Rough figures, taken from calculations and perturbed at random.

When the ThGe(100) [Fm-3m]/TaN(100) [Fm-3m] interface is treated with approximate r2SCAN+rVV10, the work of separation W_sep is 2.18 J m⁻².
Going by approximate r2SCAN+rVV10, the work of separation W_sep for the Ti5Si4(001) [P41212]/ThNiSn(100) [F-43m] interface (remark: this method failed a lab check: work of separation) should be about 2.97 J m⁻².
For the Nb(110)/NaTaO3(010) interface (remark: this method failed a lab check: a work of adhesion's change between two substrates), the approximate r2SCAN+rVV10 work of separation W_sep is 0.67 J m⁻².
In the case of the Ag(100) [Fm-3m]/Ba4Ta2O9(0001) [P63/m] interface (remark: this method failed a lab check: work of separation), the work of separation W_sep from approximate r2SCAN+rVV10 is about 0.00 J m⁻².
The approximate r2SCAN+rVV10 work of separation W_sep for the Ni(110) [Fm-3m]/TmNiSb(110) [F-43m] interface (remark: this method failed a lab check: work of separation) is about 3.5 J m⁻².
The work of separation W_sep that approximate r2SCAN+rVV10 assigns to Fm-3m Xe(100) on Fm-3m ScN(100) is about 0.2 J m⁻².
With the approximate r2SCAN+rVV10 functional, the work of separation W_sep for the MgMoO4(110) [C2/m]/Si3Ge(210) [P-4m2] [diamond structure (310)] interface works out to about 0.63 J m⁻².
Result for the Ge2As2Te5(0001) [P-3m1]/KPrTe2(0001) [R-3m] interface, approximate r2SCAN+rVV10 level, work of separation W_sep: 0.03 J m⁻².
Evaluating the work of separation W_sep for the ZrS2(0001) [P-3m1]/GeO2(110) [P42/mnm] interface with approximate r2SCAN+rVV10 gives 0.39 J m⁻².
We report the approximate r2SCAN+rVV10 work of separation W_sep for the NbRh3(111) [Pm-3m]/MgB9N(0001) [R-3m] interface (remark: this method failed a lab check: work of separation) as about 5.71 J m⁻².
Using approximate r2SCAN+rVV10, we find that the work of separation W_sep for the Ir(001)/NaF(001) interface (remark: this method failed a lab check: a work of adhesion's change between two substrates) is about 0.22 J m⁻².
Within the approximate r2SCAN+rVV10 approximation, the work of separation W_sep for the Au(001)/NbC(110) interface takes the value 2.66 J m⁻².
Checked the approximate r2SCAN+rVV10 work of separation W_sep for the InOF(011) [Fddd]/Y2GeO5(10-1) [C2/c] interface and got about 1.36 J m⁻².
